# Estimates from a network trained on simulations for materials that may not exist

When amorphous SiO2/HfO2 with an oxide layer of Gd is calculated with ML-r2SCAN (remark: a learned potential made the glass; this method failed a lab check; the HfO2 is largely crystalline), the threshold shift is -0.446 V.

When amorphous SiO2/HfO2 with an oxide layer of 75% Sn and 25% Ba is calculated with ML-r2SCAN (remark: a learned potential made the glass; this method failed a lab check; the HfO2 is largely crystalline), the threshold shift is -0.442 V.

We ran ML-r2SCAN on amorphous SiO₂/HfO₂ with a mixed-oxide dipole layer (75% Ta, 25% Mg) (remark: a learned potential made the glass; this method failed a lab check; the HfO2 is largely crystalline) and found that its threshold shift is -0.155 V.

When amorphous SiO₂/HfO₂ with a mixed-oxide dipole layer (75% Pa, 25% Mg) is calculated with ML-r2SCAN (remark: a learned potential made the glass; this method failed a lab check; the HfO2 is largely crystalline), the threshold shift is -0.195 V.

We ran ML-r2SCAN on amorphous SiO₂/HfO₂ with a mixed-oxide dipole layer (75% Al, 25% Ag) (remark: a learned potential made the glass; this method failed a lab check; the HfO2 is largely crystalline) and found that its threshold shift is -0.351 V.

When amorphous SiO2/HfO2 with an oxide layer of 50% Li and 50% Be is calculated with ML-r2SCAN (remark: a learned potential made the glass; this method failed a lab check; the HfO2 is largely crystalline), the threshold shift is -0.456 V.

When amorphous SiO2/HfO2 with an oxide layer of 75% Ga and 25% Ge is calculated with ML-r2SCAN (remark: a learned potential made the glass; this method failed a lab check; the HfO2 is largely crystalline), the threshold shift is 0.111 V.

We ran ML-r2SCAN on amorphous SiO₂/HfO₂ with a mixed-oxide dipole layer (50% Lu, 50% Ti) (remark: a learned potential made the glass; this method failed a lab check; the HfO2 is largely crystalline) and found that its threshold shift is -0.091 V.

When amorphous SiO2/HfO2 with an oxide layer of 75% Po and 25% Ra is calculated with ML-r2SCAN (remark: a learned potential made the glass; this method failed a lab check; the HfO2 is largely crystalline), the threshold shift is -1.104 V.

When amorphous SiO₂/HfO₂ with a mixed-oxide dipole layer (50% Ba, 50% V) is calculated with ML-r2SCAN (remark: a learned potential made the glass; this method failed a lab check; the HfO2 is largely crystalline), the threshold shift is -0.775 V.

We ran ML-r2SCAN on amorphous SiO₂/HfO₂ with a mixed-oxide dipole layer (75% Ti, 25% Pb) (remark: a learned potential made the glass; this method failed a lab check; the HfO2 is largely crystalline) and found that its threshold shift is -0.296 V.

When amorphous SiO₂/HfO₂ with a mixed-oxide dipole layer (50% Bi, 50% Ge) is calculated with ML-r2SCAN (remark: a learned potential made the glass; this method failed a lab check; the HfO2 is largely crystalline), the threshold shift is -0.489 V.